Estimates for ideal, clean interfaces

Within ML-predicted r²SCAN+rVV10, a film of γ′-Cu3Al (100) on fcc Co (100) is found to have a work per unit area to separate the interface into two free surfaces of 3.66 J/m^2.
Within ML-predicted r²SCAN+rVV10, P3121 AlPO4(0001) on Pnna BiTaO4(010) is found to have a work per unit area to separate the interface into two free surfaces of 0.34 J/m^2.
a film of orthorhombic ZrSi (010) on fcc Pt (111) was studied in ML-predicted r²SCAN+rVV10, where its work per unit area to separate the interface into two free surfaces equals 4.62 J/m^2.
Within ML-predicted r²SCAN+rVV10, a film of hexagonal Be (10-11) on orthorhombic KO (111) (remark: this method failed a lab check: work of separation) is found to have a work per unit area to separate the interface into two free surfaces of 0.49 J/m^2.
Within ML-predicted r²SCAN+rVV10, a film of monoclinic YTaO4 (001) on perovskite GdScO3 (110) is found to have a work per unit area to separate the interface into two free surfaces of 2.08 J/m^2.
Within ML-predicted r²SCAN+rVV10, Fm-3m ScB12(111) on Pm-3m YAg(111) is found to have a work per unit area to separate the interface into two free surfaces of 3.83 J/m^2.
I4/mcm Fe2B(101) on P-3m1 ZrSe2(0001) was studied in ML-predicted r²SCAN+rVV10 (remark: this method failed a lab check: work of separation), where its work per unit area to separate the interface into two free surfaces equals 1.04 J/m^2.
Within ML-predicted r²SCAN+rVV10, a film of hexagonal AuSn (10-11) on Heusler Co2MnSn (110) is found to have a work per unit area to separate the interface into two free surfaces of 2.13 J/m^2.
Within ML-predicted r²SCAN+rVV10, Pm-3m NdHg(100) on Pm-3m KMgH3(110) (remark: this method failed a lab check: work of separation) is found to have a work per unit area to separate the interface into two free surfaces of 1.21 J/m^2.
Within ML-predicted r²SCAN+rVV10, a film of cubic LaZn (110) on tetragonal Ba3SiO5 (112) (remark: this method failed a lab check: work of separation) is found to have a work per unit area to separate the interface into two free surfaces of 0.83 J/m^2.
a film of orthorhombic Ti9Se2 (010) on cubic PdCu3 (110) was studied in ML-predicted r²SCAN+rVV10, where its work per unit area to separate the interface into two free surfaces equals 2.72 J/m^2.
Within ML-predicted r²SCAN+rVV10, a film of cubic ZnS (110) on orthorhombic PtO2 (110) is found to have a work per unit area to separate the interface into two free surfaces of 1.28 J/m^2.
Within ML-predicted r²SCAN+rVV10, Pm-3n Nb3Sn(111) on Fm-3m Cs2PbCl6(111) (remark: this method failed a lab check: work of separation) is found to have a work per unit area to separate the interface into two free surfaces of 2.23 J/m^2.
Within ML-predicted r²SCAN+rVV10, a film of rhombohedral Zr3O (10-11) on L10 MnPt (001) is found to have a work per unit area to separate the interface into two free surfaces of 3.55 J/m^2.
Within ML-predicted r²SCAN+rVV10, a film of hexagonal Ru (0001) on orthorhombic CaTi2O4 (001) is found to have a work per unit area to separate the interface into two free surfaces of 2.74 J/m^2.
Cmmm Nb5B6(010) on Pnma Li3PO4(100) was studied in ML-predicted r²SCAN+rVV10 (remark: this method failed a lab check: work of separation), where its work per unit area to separate the interface into two free surfaces equals 0.74 J/m^2.